| Formula | Symmetry | Theory | Efficiency of an ideal solar cell 0.5 μm thick by direct absorption [%] |
|---|---|---|---|
| triclinic Ba2Hf2O7V | P1, no. 1 | ML-r2SCAN+U shifted to the HSE06 gap | 5.7 |
| tetragonal CeFr2Se4Sn | P-42m, no. 111 | ML-r2SCAN+rVV10 shifted to the HSE06 gap | 20.8 |